Values estimated by a neural network for known or invented materials (not calculations).

Q: What does ML-r²SCAN give for Ba$_{6}$AmS$_{8}$ in No. 225?
A: The hole effective mass m$_{p}$* is 2.6 m_0.